Surrogate-model predictions

formula & method & remark & work of separation [J/m²] \\
\hline
V2AlC(0001)/PtGe(001) stack & ML-predicted r²SCAN+rVV10 & - & 3.79 \\
ScGe(111)/Ga2Te5(121) stack & ML-predicted r²SCAN+rVV10 & this method failed a lab check: work of separation & 1.09 \\
CuS2(100)/Ni(110) stack & ML-predicted r²SCAN+rVV10 & - & 2.8 \\
HfO2(010) [Pbca]/Ca3VN3(100) stack & ML-predicted r²SCAN+rVV10 & - & 1.34 \\
Y2BiO2(101)/Re(0001) stack & ML-predicted r²SCAN+rVV10 & - & 1.79 \\
TiAl(101)/WSi-terminated W5Si3(110) & ML-predicted r²SCAN+rVV10 & this method has passed no lab check, and failed one on pairs that react & 4.14 \\
HfS2(0001)/Cs2GeF6(111) stack & ML-predicted r²SCAN+rVV10 & - & 0.19 \\
BaO(100)/KF(100) stack & ML-predicted r²SCAN+rVV10 & - & 0.64 \\